an ML model of the study of adsorption in HSE06 (starting from r²SCAN's structures) gives the Sc$_3$MoN$_4$(114) surface (I4/mmm) an E$_{ads}$(N) from HSE06 of 0.3 eV.
an ML model of the study of adsorption in HSE06+D4 (starting from r²SCAN+rVV10's structures) predicts that the (111) surface of CrCoW2 (P4/mmm) has a hydrogen adsorption energy E$_{ads}$ at the HSE06-D4 level of -1.1 eV.
ML-r²SCAN gives the La$_2$Rh$_4$CuGe$_3$(112) surface (P$\bar{4}$m2) a DFT-r2SCAN NH$_3$ adsorption energy of -1.0 eV.
ML-RPBE predicts that the (112) facet of CeF2Ni2 (P4/nmm) has an OH adsorption energy using the revised PBE functional of Hammer, Hansen and Nørskov of -1.1 eV.
ML-r²SCAN predicts that the (0001) surface of Ga2Zn7 (P-3m1) has a r²SCAN adsorption energy of O of 0.6 eV.
an ML model of the study of adsorption in HSE06+D4 (starting from r²SCAN's structures) gives the MgIr$_6$Si$_4$(10$\bar{1}$2) surface (P$\bar{6}$m2) a hydrogen adsorption energy E$_{ads}$ at the HSE06-D4 level of -1.1 eV.
ML-r²SCAN predicts that the MnIr$_3$(10$\bar{1}$0) surface (P6$_3$/mmc) has a r²SCAN adsorption energy of O of 0.0 eV.
an ML model of the study of adsorption in HSE06+D4 (starting from r²SCAN's structures) predicts that the (11-20) surface of CuBeAlO3 (R3m) has a hydrogen adsorption energy E$_{ads}$ at the HSE06-D4 level of 0.7 eV.
an ML model of the study of adsorption in HSE06 (starting from r²SCAN's structures) gives the (113) surface of Na6Li2PdO6 (F222) a HSE06 adsorption energy of CO of -1.5 eV.
ML-RPBE predicts that the Nb$_{10}$NiSnSb$_4$(112) surface (I422) has an E$_{ads}$(N) from RPBE of -2.0 eV.
an ML model of the study of adsorption in HSE06 (starting from r²SCAN's structures) predicts that the Y$_4$Ga$_2$NiO$_9$(112) surface (P4/mmm) has a HSE06 adsorption energy of OH of -1.0 eV.
ML-RPBE predicts that the (01-12) surface of Ti3TaC2As2 (P3m1) has an E$_{ads}$(N) from RPBE of -0.3 eV.
ML-RPBE predicts that the Pa$_5$Co$_4$Ge$_{10}$Ir$_6$(111) surface (I4cm) has an E$_{ads}$(N) from RPBE of -1.0 eV.
ML-r²SCAN gives the (0001) surface of RbNb6S8 (P-3) a r²SCAN adsorption energy of O of -0.9 eV.
ML-RPBE predicts that the HfTi$_7$Au$_2$C$_6$(110) surface (P4/m) has an E$_{ads}$(H) from RPBE of -0.7 eV.
an ML model of the study of adsorption in HSE06+D4 (starting from r²SCAN's structures) gives the K$_2$MgPt$_2$O$_6$(310) surface (C2/m) an energy of adsorption of CO from the D4-corrected HSE06 hybrid functional of -2.0 eV.
ML-RPBE gives the (001) surface of FeNiPt8Au (I4/mmm) an OH adsorption energy using the revised PBE functional of Hammer, Hansen and Nørskov of 1.0 eV.
an ML model of the study of adsorption in HSE06+D4 (starting from r²SCAN's structures) gives the (212) surface plane of silver hexafluorotantalate (AgTaF$_6$) (P4$_2$/mcm) a hydrogen adsorption energy E$_{ads}$ at the HSE06-D4 level of 1.1 eV.
ML-r²SCAN predicts that the AgTa$_4$ZnO$_8$(001) surface (Cm) has a r²SCAN adsorption energy of F of -1.6 eV.
ML-RPBE gives the V$_4$Al$_2$ZrN(10$\bar{1}$0) surface (P$\bar{3}$m1) a CO adsorption energy using the revised PBE functional of Hammer, Hansen and Nørskov of -1.8 eV.
ML-RPBE predicts that the ZrTiNi(100) surface (P4/nmm) has an E$_{ads}$(O) from RPBE of -3.0 eV.
ML-RPBE predicts that the (100) surface of CdFe2O4 (Fd-3m) has an E$_{ads}$(Cl) from RPBE of -0.2 eV.
ML-RPBE gives the Rh$_2$B(110) surface (Pnnm) a HCOO adsorption energy using the revised PBE functional of Hammer, Hansen and Nørskov of -1.0 eV.
ML-RPBE gives the BaZn$_4$Al(001) surface (P4/mmm) a CO adsorption energy using the revised PBE functional of Hammer, Hansen and Nørskov of -0.6 eV.